Rough figures, taken from calculations and perturbed at random.

What does approximate r2SCAN give for the interface segregation energy with respect to a bulk-like site in InP of antimony substituted for arsenic or phosphorus at the interface between In0.5Al0.5As and the InP(001) substrate (2D concentration of 1.43×10¹⁴ atoms per cm²)? -0.02 eV.
Checked the approximate r²SCAN (VASP, cutoff ev: 450, mesh ang: 45) segregation energy per defect for a Σ5(310) grain boundary in Co with C in hole 1 and got about -0.72 eV.
The value we adopt for the approximate r2SCAN minimum segregation energy of Cl in the W matrix (T = 600 K) is -3.2 eV.
Note on the orthorhombic MgGeN2(010)/cubic MgIn2S4(100) heterointerface: CBM of MgGeN2 relative to MgIn2S4 with approximate r²SCAN+rVV10 with HSE06 band edges is 1.96 eV.
Approximate r2SCAN | Al on Ga's site next to Ge on Ga's site in wurtzite GaN (P63mc) | relative energy of the most stable configuration found at 4.5 Å separation (q = +1, closest pair set to zero) | 0.03 eV
When the (In_Cd + H_i) complex in CdTe is treated with approximate r2SCAN, the transition level ε(2+/0) measured from the VBM is about 0.42 eV.
For Al migration by the vacancy mechanism in Rh (Fm-3m, fcc, on Rh's site, paired with a vacancy of Rh), the impurity-vacancy binding energy (positive for attraction) expected from approximate r2SCAN is about 0.02 eV.
The CBM of Cu2CdSnTe4 relative to CsPbBr3 for the tetragonal Cu2CdSnTe4(101)/orthorhombic CsPbBr3(010) heterointerface, according to approximate r²SCAN+rVV10 with HSE06 band edges, is 0.10 eV.
For the interface of Al0.3125Ga0.6875As0.0625Sb0.9375 with InAlSb (In content 6.25%) grown on InP0.5625Sb0.4375(110), the CBM of In0.0625Al0.9375Sb relative to Al0.3125Ga0.6875As0.0625Sb0.9375 expected from approximate HSE06 + spin-orbit coupling is 0.1 eV.
For the (B_Si + H_i) complex in zircon-type HfSiO4, the transition level ε(+/0) measured down from the CBM expected from approximate HSE06 is 6.58 eV.
Entry for the ScRh3/AlN(000-1) interface (remark: this method failed its lab check): approximate r²SCAN with HSE06 band edges n-type barrier height = about 1.06 eV.
Here the migration barrier for 3D percolation for zinc hopping between interstitial positions in ordered zincblende Si0.5Ge0.5 (F-43m, #216, q=+2) is given by approximate HSE06 as 0.3 eV.
